Within ML-r2SCAN+rVV10 with HSE06 band edges, P vacancy in K3PuP2S8 in P21/c (in the growth that favours it most) (remark: further charges may be stable) is found to have a defect formation energy E^f for a mid-gap Fermi level of 1.68 eV. Within ML-HSE06, a Si vacancy (VSi) in Ag2CdSiSe4 in I-4, no. 82 (remark: further charges may be stable) is found to have an acceptor ionization energy (0/-) of 1.25 eV. Within ML-r²SCAN, Y3Hf8Al15Au2 (0 0 1) in I4_1/amd, no. 141 is found to have a specific surface energy of 1.66 J m⁻². Within ML-r²SCAN, YCu4C5 in I4/m, no. 87 is found to have a bulk modulus B_0 of 155 GPa. Within ML-r²SCAN, amorphous La59Si27Y9Ta5 oxynitride with 31% N (remark: a learned potential made the glass) is found to have an estimated E_gap (incl. tail states) of 2.96 eV. Within ML-r2SCAN+rVV10 with HSE06 band edges, the I-42d CuBSe2(110)/P4_2/mnm GeO2(100) heterojunction is found to have a VBM of the film relative to the substrate of 3.43 eV. A Sb-for-Te substitution (SbTe) in TmCuTe2 in P3m1, no. 156 (in the growth environment that most promotes this defect) was studied in ML-r2SCAN with HSE06 band edges (remark: further charges may be stable), where its defect formation energy E^f for a mid-gap Fermi level equals 0.51 eV. Within ML-r2SCAN+rVV10, C6H5N3O in P2_1/c, no. 14 is found to have a m_h of 5.6 mₑ.